compound & space group & system & functional & remark & result \\
\hline
ScTa2Fe2(103) & I4/mmm & - & ML-r2SCAN+rVV10 & - & γ_surf 2.46 J/m2 \\
Ca3Mn2PuO9 & C2/m & - & ML-r2SCAN+U & - & hole effective mass m_h* 1.52 m₀ \\
Mn3MoO6 & R-3 & Vac(Mn)⁰ defect, Mn-rich & ML-r2SCAN+U & - & formation enthalpy 3.41 eV \\
ZrO2 with a crystalline Hf3Pt metal gate & - & - & ML-DFT (r2SCAN) & a learned potential made the glass & unrelaxed work of adhesion 4.59 J/m2 \\
Ag2ZnSnSeS3 & Cm & Se vacancy, in the growth that favours it most & ML-r2SCAN+rVV10 with HSE06 band edges & further charges may be stable & ΔH_f (E_F = E_VBM + E_g/2) 1.42 eV \\
CaScSnTl & P-42m & neutral Sc vacancy, Sc-rich & ML-DFT (r2SCAN) & - & formation enthalpy 1.24 eV \\
Sc4Se5WO24 & Cmm2 & - & ML-DFT (r2SCAN) & - & B_0 56 GPa \\
Pb2BiBr(10-14) & R-3m & - & ML-DFT (r2SCAN) & - & γ_surf 0.20 J/m2 \\
calcium magnesium orthosilicate & Pnma & - & ML-DFT (r2SCAN) & without LO-TO splitting & highest Γ-point phonon frequency 986 cm-1 \\
MgI2 (0001) [P-3m1]/Si3N4 (10-10) [P63/m] junction, coincidence cell 2 & - & - & ML-r2SCAN+rVV10 with HSE06 band edges & - & valence band lineup (MgI2 measured from Si3N4) -0.11 eV \\
RhAu3Ag2 & R-3m & - & ML-r2SCAN+rVV10 & - & estimated band-gap energy 0.00 eV \\
Y2SiS5 & C2/c & - & ML-hybrid DFT (HSE06) & - & electronic contribution to the dielectric constant 5.48 \\
CaPd2Sn & P63/mmc & - & ML-r2SCAN, quasi-harmonic to first order & - & α_V/3 at 300 K (r2SCAN) 15.7 ×10⁻⁶ K⁻¹ \\
K3Bi2V3O12 & C2/c & - & ML-DFT (r2SCAN) & - & B_0 46.3 GPa \\
TaV4W3 & Pmmm & - & ML-DFT (r2SCAN) & - & plasma energy ħω_p 6.69 eV \\
SnZnTe2 & Pm & - & ML-DFT (r2SCAN) & - & estimated band-gap energy 0.45 eV \\
Ir (111) in contact with NaTaO3 (120) & - & - & ML-r2SCAN+rVV10 with HSE06 band edges & - & n-type Schottky barrier height 0.86 eV \\
AgCuFe2O4 & P-6m2 & - & ML-hybrid DFT (HSE06) & - & electronic contribution to the dielectric constant 6.31 \\
K3Au4Te4 & Pbam & - & ML-DFT (r2SCAN) & - & estimated band-gap energy 0.00 eV \\
β-Al0.75In0.5Ga0.75O3/β-Al1.5In0.25Ga0.25O3 heterojunction, (001) orientation, at the in-plane lattice constant of β-Ga2O3 & - & - & an ML model of a dielectric-dependent hybrid+SOC & this method failed a lab check & valence band lineup (β-Al0.75In0.5Ga0.75O3 measured from β-Al1.5In0.25Ga0.25O3) 0.41 eV \\
In0.625Al0.0625Ga0.3125P/Zn0.8125Cd0.1875S0.3125Se0.6875 on Ge(110) & - & - & ML-HSE06+SOC & this method failed a lab check & valence band lineup (In0.625Al0.0625Ga0.3125P measured from Zn0.8125Cd0.1875S0.3125Se0.6875) 0.62 eV \\
Nd10Y5Mn4Zn2P3 & P21/c & - & ML-DFT (r2SCAN) & - & formation energy per atom -0.48 eV per atom \\
YAg3Sc2Se6 & C2/c & - & ML-DFT (r2SCAN) & - & B_0 61 GPa \\
Ti2Bi3MoAsSe & C2/m & (20-1) surface & an ML model of the study of adsorption in HSE06+D4 (starting from r2SCAN's structures) & - & ΔE_ads of H (HSE06-D4) -0.03 eV \\